Estimated by a model fitted to DFT

Within ML-estimated r2SCAN+rVV10, TlBiS₂(011̄2) deposited on AlAs(100) is found to have a work of separation of 1.2 J/m².
Rh(111) on OsO2(110) (rutile structure) was studied in ML-estimated r2SCAN+rVV10 (remark: this method has passed no lab check, and failed one on pairs that react), where its work of separation equals 2.3 J/m².
Within ML-estimated r2SCAN+rVV10, ZrSiS(001) deposited on NiSi(001) is found to have a work of separation of 1.2 J/m².
Within ML-estimated r2SCAN+rVV10, Ni(111) deposited on TaNi₂(110) is found to have a work of separation of 4.8 J/m².
YZn(110) deposited on TbZn(111) was studied in ML-estimated r2SCAN+rVV10, where its work of separation equals 2.3 J/m².
Cmcm ScGe2(021) on Fd-3m ZrW2(110) was studied in ML-estimated r2SCAN+rVV10, where its work of separation equals 4.1 J/m².
Within ML-estimated r2SCAN+rVV10, the Cu(001)/tetragonal zirconia-type HfO₂(001) interface (remark: this method failed a lab check: a work of adhesion's change between two substrates) is found to have a work of separation of 1 J/m².
Within ML-estimated r2SCAN+rVV10, BaO₂(001) deposited on HgF₂(110) is found to have a work of separation of 1 J/m².
Fd-3m HfW2(100) on P-31m SrSb2O6(10-12) was studied in ML-estimated r2SCAN+rVV10 (remark: this method failed a lab check: work of separation), where its work of separation equals 4 J/m².
Within ML-estimated r2SCAN+rVV10, Ti₃InN(100) deposited on PtP₂(100) (remark: this method failed a lab check: work of separation) is found to have a work of separation of 3.7 J/m².
Within ML-estimated r2SCAN+rVV10, ZrTe₅(010) deposited on LuS(100) is found to have a work of separation of 0.7 J/m².
R-3c NdAlO3(0001) on P-3m1 La2O2S(0001) was studied in ML-estimated r2SCAN+rVV10, where its work of separation equals 1.1 J/m².
Within ML-estimated r2SCAN+rVV10, TaNi₃(001) deposited on ScVO₄(110) (remark: this method failed a lab check: work of separation) is found to have a work of separation of 1.5 J/m².
BaNb₄O₆(100) deposited on Cu(100) was studied in ML-estimated r2SCAN+rVV10, where its work of separation equals 2.3 J/m².
Fm-3m ScB12(110) on R-3 Mo3Te4(10-11) was studied in ML-estimated r2SCAN+rVV10, where its work of separation equals 1.4 J/m².
AuZn(100) deposited on TiN(100) was studied in ML-estimated r2SCAN+rVV10, where its work of separation equals 2.2 J/m².